Estimated by a model fitted to DFT

Calculations on Pnma PtGe(001) on Fm-3m Au(110) with ML-estimated r2SCAN+rVV10 yield a work per unit area to separate the interface into two free surfaces of 2.17 J/m². With ML-estimated r2SCAN+rVV10, we obtain for Ti6Ge5(010) on Ca(111) a work per unit area to separate the interface into two free surfaces of 1.95 J/m². With ML-estimated r2SCAN+rVV10, we obtain for Os(0001) on LiYF4(112) (scheelite structure) (remark: this method failed a lab check: a work of adhesion's change between two substrates) a reversible work per unit area to separate the interface into two free surfaces of 0.66 J/m². Calculations on P-4m2 AlGaAs2(100) [zincblende (110)] on Pnma Sb2Se3(100) with ML-estimated r2SCAN+rVV10 yield a work per unit area to separate the interface into two free surfaces of 0.46 J/m². With ML-estimated r2SCAN+rVV10, we obtain for YZn(100) on ZrSi(010) a work per unit area to separate the interface into two free surfaces of 2.7 J/m². Calculations on LaRh(010) on Sb2S3(100) with ML-estimated r2SCAN+rVV10 (remark: this method failed a lab check: work of separation) yield a work per unit area to separate the interface into two free surfaces of 1.88 J/m². With ML-estimated r2SCAN+rVV10, we obtain for Fe3O4(100) on cubic C(100) (remark: this method failed a lab check: work of separation) a work per unit area to separate the interface into two free surfaces of 4.41 J/m². With ML-estimated r2SCAN+rVV10, we obtain for NbPd3(101) on Ta4N5(100) a work per unit area to separate the interface into two free surfaces of 3.89 J/m².